Estimated by a model fitted to DFT

monoclinic ZrO2 (space group P21/c), Al on Zr's site next to B on Zr's site by ML-predicted HSE => pairing energy ((Al_{Zr}-B_{Zr})^{•} formed from Al_{Zr}^{×} + B_{Zr}^{•}, positive means attraction) 1.44 eV
α-quartz SiO2 (space group P3221), Ge on Si's site next to Li on Si's site by ML-estimated HSE => pairing energy (neutral defects, positive means attraction) 0.57 eV
CuAu-I ordered InGaAs2 (space group #115), Be incorporated on the Ga sublattice neighboring Mn incorporated on the Ga sublattice, ordered alloy by ML-estimated HSE => pairing energy (Fermi energy at mid-gap, positive means attraction) -0.15 eV
monoclinic HfO2, Be incorporated on the Hf sublattice neighboring Sn incorporated on the Hf sublattice by ML-HSE => pairing energy (Fermi energy at mid-gap, positive means attraction) 0.24 eV
cubic Y2O3 (space group Ia-3), Hf on Y's site next to Sn on Y's site by surrogate HSE => pairing energy (neutral defects, positive means attraction) 2.19 eV
beta-Ga2O3 (space group #12), Nb incorporated on the Ga sublattice neighboring a N interstitial by estimated HSE => pairing energy ((Nb_{Ga}-N_{i})^{•} formed from Nb_{Ga}^{•} + N_{i}^{×}, positive means attraction) 1.54 eV
rutile (TiO2), Co interstitial neighboring a H interstitial by estimated HSE => pairing energy (Fermi energy at mid-gap, positive means attraction) 0.02 eV
argutite (GeO2), Cl incorporated on the O sublattice neighboring P incorporated on the Ge sublattice by estimated HSE => pairing energy (neutral defects, positive means attraction) 1.2 eV
4H-SiC, Ga incorporated on the Si sublattice neighboring Se incorporated on the C sublattice by surrogate HSE => pairing energy ((Ga_{Si}-Se_{C})^{•} formed from Ga_{Si}′ + Se_{C}^{••}, positive means attraction) 1.38 eV
alpha-Al2O3, Be incorporated on the Al sublattice neighboring C incorporated on the Al sublattice by ML-HSE => pairing energy ((Be_{Al}-C_{Al})′′′′′ formed from Be_{Al}′ + C_{Al}′′′ + e⁻, positive means attraction) -0.29 eV
CaF2 (space group Fm-3m), interstitial Cr next to interstitial Cu by ML-HSE => pairing energy ((Cr_{i}-Cu_{i})^{••} formed from Cr_{i}^{•} + Cu_{i}^{•}, positive means attraction) -0.09 eV
rutile SnO2 (space group P42/mnm), Ca on Sn's site next to Zn on Sn's site by ML-predicted HSE => pairing energy ((Ca_{Sn}-Zn_{Sn})′ formed from Ca_{Sn}′ + Zn_{Sn}^{×}, positive means attraction) 1.39 eV
diamond cubic Si (space group #227), Ga at a substitutional site neighboring Se at a substitutional site by ML-HSE => pairing energy ((Ga_{Si}-Se_{Si})^{×} formed from Ga_{Si}′ + Se_{Si}^{•}, positive means attraction) 0.99 eV
h-BN (space group #194), Ta incorporated on the B sublattice neighboring Y incorporated on the B sublattice by ML-estimated HSE => pairing energy ((Ta_{B}-Y_{B})′ formed from Ta_{B}′ + Y_{B}^{×}, positive means attraction) 1.24 eV
HfSiO4 (space group #141), As incorporated on the Si sublattice neighboring Ni incorporated on the Si sublattice by ML-HSE => pairing energy (Fermi energy at the valence band edge, positive means attraction) -0.69 eV
InGaZnO4 (space group #10), antisite Ga on the Zn sublattice neighboring Sb incorporated on the Zn sublattice, ordered alloy by surrogate HSE => pairing energy (Fermi energy at mid-gap, positive means attraction) -1.02 eV